Surrogate-model predictions

Formula & Space group & System & Theory & Remark & Result \\
\hline
α-quartz silica & - & niobium-on-silicon substitution next to a carbon-on-silicon substitution (Nb$_{Si}$–C$_{Si}$) & ML-estimated HSE & - & binding energy of the complex for E$_F$ = E$_v$ + E$_g$/2 (positive if bound) 0.64 eV \\
diamond-cubic Ge & Fd-3m & Al on Ge's site next to In on Ge's site & ML-predicted HSE & - & binding energy of the complex for Al$_{Ge}$′ + In$_{Ge}$′ + h⁺ ⇌ (Al$_{Ge}$–In$_{Ge}$)′ (positive if bound) -0.27 eV \\
ferroelectric orthorhombic hafnia & - & tungsten-on-hafnium substitution next to a magnesium-on-hafnium substitution (W$_{Hf}$–Mg$_{Hf}$) & surrogate HSE & - & binding energy of the complex for Mg$_{Hf}$′′ + W$_{Hf}^{•}$ ⇌ (Mg$_{Hf}$–W$_{Hf}$)′ (positive if bound) 0.56 eV \\
zircon-type ZrSiO$_4$ & - & tin diffusing interstitially, 4+ charge state & ML-estimated r²SCAN & - & migration barrier 1.3 eV \\
monoclinic zirconium dioxide & - & iron-on-zirconium substitution next to a carbon-on-oxygen substitution (Fe$_{Zr}$–C$_{O}$) & ML-predicted HSE & shallow levels aren't counted & donor level (0/+) above E$_v$ 3.38 eV \\
3C-silicon carbide & - & interstitial potassium next to an oxygen-on-carbon substitution (K$_{i}$–O$_{C}$) & estimated HSE & - & binding energy of the complex for neutral defects (positive if bound) -0.02 eV \\
cubic indium(III) oxide & - & interstitial hydrogen next to interstitial hydrogen (H$_{i}$–H$_{i}$) & estimated HSE & - & binding energy of the complex for n-type limit, E$_F$ = E$_c$ (positive if bound) -0.28 eV \\
zinc-blende gallium phosphide & - & zirconium diffusing interstitially, 2+ charge state & ML-r²SCAN & - & migration barrier 1.75 eV \\